Rough figures, taken from calculations and perturbed at random

compound, symmetry, system, theory, remark, result
zinc-blende InP, F-43m, Si on In's site next to a vacancy of In, approximate hybrid DFT (HSE06), Si_In–v_In(+1) can rearrange into a lower defect; the host may rearrange around Si_In–v_In(+1); Si_In–v_In can rearrange into a lower defect, transition level above valence band (+1/0) 0.15 eV
rutile SnO2, -, O vacancy, approximate hybrid DFT (HSE06), -, transition level above valence band (+1/0) 2.53 eV
antiferrodistortive SrTiO3, -, Sc substituting for Ti next to Sc substituting for Ti, approximate hybrid DFT (HSE06), "sensitive to the host's soft mode; the perfect host can distort, which the reference lacks", binding energy (positive if they attract) (Fermi level at the host's own trapped hole's level) -0.1 eV
α-Al2O3, R-3c, Ge on Al's site next to Hf on Al's site, approximate hybrid DFT (HSE06), -, binding energy (positive if they attract) (between neutral defects) 3.39 eV
fcc Cu, "Fm-3m, no. 225", interstitial B diffusion, approximate DFT (r2SCAN), -, migration barrier (in all three dimensions) 0.91 eV
hexagonal GeO2, -, O vacancy next to Si substituting for Ge, approximate hybrid DFT (HSE06), -, binding energy (positive if they attract) (between neutral defects) -1.4 eV
cubic In2O3, -, Zr substituting for In next to C substituting for O, approximate hybrid DFT (HSE06), at or just beyond a band edge in HSE06, transition level above valence band (0/-1) 3.02 eV
zinc blende Si0.5Ge0.5, -, "interstitial F atom next to As substituting for Si, an ordered alloy", approximate hybrid DFT (HSE06), F_i can rearrange into a lower defect, binding energy (positive if they attract) (As_Si(+1) + F_i(-1) → As_Si–F_i(0)) 0.26 eV